Ca4Mg2Nb3In3O18 in P-1, #2
functional: ML-G0W0 with spin-orbit coupling
predicted E_gap: 5.42 eV